Machine-learned estimates follow: all values approximate what the named method would give, and none is a calculation or measurement. Some random noise has been added.

We consider Sn(100) bonded to MnP-type PtSi(111) with N at 2.3 atoms per nm² in between (remark: not checked against measurements), for which the ML-r2SCAN work of separation (relaxed separated slabs minus the joined interface, per unit area, with the impurity on its preferred side) is 1.2 J/m².
The ML-r2SCAN number for the work of separation after relaxation of the Ni(111)/Ta-ended TaN(0001) (ε-TaN structure) stack with 4.3e14 atoms/cm² of H between the layers (remark: not checked against measurements) is 4.25 J/m2.
In ML-r2SCAN+rVV10, the relaxed separation energy per unit area associated with an interface holding a sheet density of 5.4e14 N atoms per cm² between Ag(111) and tetragonal zirconia-type ZrO2(001) (remark: this method failed a lab check: a work of adhesion's change between two substrates) is about 0.3 J/m².
ML-r2SCAN+rVV10 puts the film-substrate work of separation (including relaxation, with the impurity remaining on the surface where it is more stable) for a film of Rh(111) on α-cristobalite-type SiO2(101) with H at a dose of 1.2e15 cm^-2 at the interface (remark: this method failed a lab check: a work of adhesion's change between two substrates) at 0.37 J/m².
Density functional theory with ML-r2SCAN puts the impurity-modified work of separation for a film of Ag(111) on orthorhombic perovskite-type LaGaO3(010) with 6.6 atoms of B per square nanometre at the interface (remark: not checked against measurements) at 0.7 J/m².
For the work of separation for Hf-ended HfB2(0001) (aluminium diboride structure) coated with Cu(111), with 13.1 atoms of S per square nanometre at the boundary (remark: this method has passed no lab check, and failed one on pairs that react), the ML-r2SCAN+rVV10 value is about 1.57 J/m².
According to ML-r2SCAN, the work of adhesion (energy per area to part the interface into relaxed surfaces, leaving the impurity where the energy is lower) for Ni(001) in contact with SrO(001) (rock salt structure) across an interface containing 5.7 atoms/nm² of S (remark: not checked against measurements) equals 0.4 J/m².
Within ML-r2SCAN+rVV10, the work of separation after relaxation for the RuAl(110)/rock salt-type VC(001) junction incorporating 14.3 atoms of H per square nanometre (remark: this method has passed no lab check, and failed one on pairs that react) comes to 0.8 J/m².
For the relaxed interfacial work of separation for NbB(111) (CrB structure) coated with Cr(110), with 4.9 Mn atoms per square nanometre at the boundary (remark: not checked against measurements), the ML-r2SCAN value is about 4.8 J/m2.
Our ML-r2SCAN estimate of the relaxed separation work (lower of the values for leaving the impurity on the film or on the substrate) for Os(0001)/ZnO(10-10) (wurtzite structure) with a sheet density of 1.2e15 C atoms per cm² between film and substrate (remark: not checked against measurements) is 1.2 J/m².
If ML-r2SCAN is used for the interface between Sn(100) and Mo5Si3(101) (W5Si3 structure) containing Cl at a coverage of 1.00 ML (remark: not checked against measurements), the resulting separation energy per unit area (after relaxation, impurity kept on the side that minimizes the energy) is about 0.6 J/m2.
The value we adopt for the ML-r2SCAN+rVV10 work of separation (relaxed separated slabs minus the joined interface, per unit area, with the impurity on its preferred side) of an interface holding P impurities at 7.5e14 cm⁻² between CuPd(110) and Hf-ended SrHfO3(101) (orthorhombic perovskite structure) (remark: this method failed a lab check: a work of adhesion's change between two substrates) is 0.8 J/m2.
The interfacial work of separation for a film of Bi(0001) on tungsten carbide-type TaN(10-10) with 7.9e14 S atoms per square centimetre at the interface (remark: this method has passed no lab check, and failed one on pairs that react), according to ML-r2SCAN+rVV10, is 0.3 J/m2.
When a layer of Mo(110) on a substrate of TaN-ended ε-Fe2N-type Ta2N(10-11) with 1.4e15 atoms/cm² of B sandwiched between them (remark: this method has passed no lab check, and failed one on pairs that react) is treated with ML-r2SCAN+rVV10, the work of separation after relaxation is 3.95 J/m².
This section concerns an overlayer of Sb(0001) on La2O3(0001) (A-type sesquioxide structure) with F at a coverage of 2.14 ML at the buried interface (remark: this method failed a lab check: a work of adhesion's change between two substrates), whose relaxed work of separation (impurity left on the energetically preferred surface) in ML-r2SCAN+rVV10 is 0.7 J/m2.
